Surrogate-model predictions

cubic Laves phase PrPt2(110)/perovskite GdGaO3(100) interface | ML-r2SCAN+rVV10 (remark: this method failed a lab check: work of separation) | ideal work of separation (W_sep) 2.19 J/m2
P63/mmc Be(0001) on Pnma YF3(101) | ML-r2SCAN+rVV10 (remark: this method failed a lab check: work of separation) | ideal work of separation (W_sep) 0.42 J/m2
Fm-3m HgPo(100) on I4/mmm K2HgO2(001) | ML-r2SCAN+rVV10 (remark: this method failed a lab check: work of separation) | ideal work of separation (W_sep) 0.45 J/m2
orthorhombic BaCO3(001)/tetragonal Ba2TiSi2O8(110) interface | ML-r2SCAN+rVV10 | ideal work of separation (W_sep) 1.33 J/m2